These calculated values have been blurred a little, so none is exact

monoclinic HfO₂ [P2₁/c], Li–Sc complex (Liᵢ–Sc_Hf)
functional: approximate HSE
binding energy (neutral defects, positive = bound): 5.41 eV